# ML estimates for known or invented materials (not first-principles results)

According to ML-PBEsol, the Al₃NbZr₂(021) surface [C2/m, No. 12] has an E_surf of 1.99 J/m2. According to ML-r²SCAN+rVV10 with HSE06 band edges, the Ga(010)/MoSi₂N₄ monolayer contact (remark: this method failed a lab check) has an n-type SBH of 0.79 eV. At the ML-HSE06 on a learned potential's paths level, sulfur diffusing interstitially in CdZn₂TeS₂ [Cmc2₁, No. 36] (path: the easiest) shows a migration barrier of 0.55 eV. According to ML-r²SCAN, the Cr₂GaRbO₈(0001) surface [P3̄m1, No. 164] (from the bulk band edges) has a valence band maximum below the vacuum level of 6.05 eV.